formula	symmetry	theory	result
Sc3B4S	R-3m	ML-r2SCAN+rVV10	zero point energy 80 meV/atom
HfTa2SiN2O6	Cmm2	ML-r2SCAN meta-GGA	Debye temperature of the mean phonon frequency 818 K
LaZr3ScGa4Ag3	R-3m	ML-r2SCAN meta-GGA	states at Fermi level 0.523 per eV per atom
TiRh3Ga2	P-3m1	ML-r2SCAN meta-GGA	universal anisotropy index 6.0